According to ML-r²SCAN with HSE06 band edges, interstitial H in RuTe2 (space group Pa-3) (in the growth that favours it most) (remark: further charges may be stable) has an energy of defect formation with the Fermi level at the gap centre of 0.74 eV.
At the ML-r²SCAN+rVV10 with HSE06 band edges level, the cubic SrCl2(110)/monoclinic Te2O5(001) heterojunction shows a valence band offset (SrCl2 relative to Te2O5) of 0.88 eV.
According to ML-HSE06 hybrid DFT, Ca3Rb2Br8 (space group C2/m, monoclinic) (remark: without LO-TO splitting) has a highest Γ-point phonon frequency of 216 1/cm.
According to ML-r2SCAN meta-GGA, Ba3CaZn2O9 (space group P63/mmc) (remark: without LO-TO splitting) has a highest Γ-point phonon frequency of 838 1/cm.
At the ML-r2SCAN meta-GGA level, ordered LaHf1.5Ti0.5Ni2 (space group C2/m, monoclinic) shows an estimated band gap of 0.00 eV.
According to ML-r2SCAN meta-GGA, Y17P6SbO36(010) (space group P1, triclinic) has a γ_surf of 0.88 J m-2.
According to ML-HSE06 hybrid DFT, an O_i center in Ti2Mg3O7 (space group I4/mmm, tetragonal) (remark: further charges may be stable) has a (+1/0) thermodynamic transition level above the valence band edge of 0.90 eV.
At the ML-r²SCAN+rVV10 level, Cmcm CaSO4(100) on Amm2 BaTiO3(100), fit 2 (remark: this method failed a lab check) shows a separation work of 0.67 J m-2.
According to ML-r²SCAN with HSE06's shift, a-Al-Ba-Si-Zr-O (cation ratio Al:Ba:Si:Zr = 65:17:14:4) (remark: a learned potential made the glass; this method failed a lab check) has an estimated E_Tauc of 5.87 eV.
At the ML-HSE06 hybrid DFT level, a Ti_Al center in Al7YN8 (space group Cm, monoclinic) (remark: further charges may be stable) shows an acceptor ionization energy (0/-1) of 4.32 eV.
At the ML-r²SCAN+rVV10 level, MgBr2 in bilayer form (remark: this method failed a lab check) shows an interfacial work of separation of 0.175 J m-2.
At the ML-r²SCAN+rVV10 level, a-Si22B10.2La5.7O51N11.2 (remark: a learned potential made the glass) shows a mass per unit volume of 3.08 g/cm^3.